The numbers that follow are not calculations or measurements: all are machine-learned estimates of what the specified method would give. Some random noise has been added.

Within the ML-estimated hybrid DFT (HSE06) approximation, the E<sub>b</sub> (energy cost of separating the pair) for neutral pair from neutral constituents for a vacancy of Cu next to F on O's site in Cu2O (Pn-3m) takes the value 2.3 eV.
[ML-estimated hybrid DFT (HSE06)] The binding energy (positive if they attract) (between neutral defects) for Bi on the Zn site adjacent to As on the Ga site in IGZO (InGaZnO<sub>4</sub>) (P2/m, No. 10, chemically ordered alloy) is 1.1 eV.
Entry for Mo on Sr's site next to interstitial Zr in tetragonal SrTiO3 (I4/mcm): ML-estimated hybrid DFT (HSE06) binding energy (positive if they attract) (between neutral defects) = 4.0 eV.
With ML-estimated hybrid DFT (HSE06), the neutral-state binding energy for the C-on-Mo substitution as a nearest neighbour of an extra C atom on the monolayer in single-layer MoS2 is 3.28 eV.
The entry for a vacancy of O next to interstitial Ta in wurtzite BeO (P63mc) records the ML-estimated hybrid DFT (HSE06) complex binding energy for neutral pair from neutral constituents (isolated defects minus complex) as 2.7 eV.
ML-estimated hybrid DFT (HSE06) puts the Eb (energy released on pairing) for neutral pair from neutral constituents for the (Pd_N–Ag_i) defect complex in sinoite (disilicon dinitride oxide) at 3.95 eV.
The pair binding energy (energy cost of separating the pair) for neutral pair from neutral constituents obtained with ML-estimated hybrid DFT (HSE06) for the (W_i–Ni_i) defect complex in sinoite (Si2N2O) is 2.07 eV.
Going by ML-estimated hybrid DFT (HSE06), the pairing energy (isolated neutral defects minus neutral pair, positive if bound) for a single H adatom and O at a site normally held by Se in adjacent positions in the single-layer WSe2 lattice should be 0.9 eV.
Using ML-estimated hybrid DFT (HSE06), we find that the pair binding energy (positive means attraction) for neutral pair from neutral constituents for Bi incorporated on the Te sublattice paired with W incorporated on the Zn sublattice in zinc telluride (ZnTe) is 2.4 eV.
The ML-estimated hybrid DFT (HSE06) prediction for the binding energy (energy released on pairing) for neutral defects of the complex formed by gold on the gallium site and lithium on the indium site in CuAu-type InGaAs2 (long-range-ordered alloy) is about -0.3 eV.
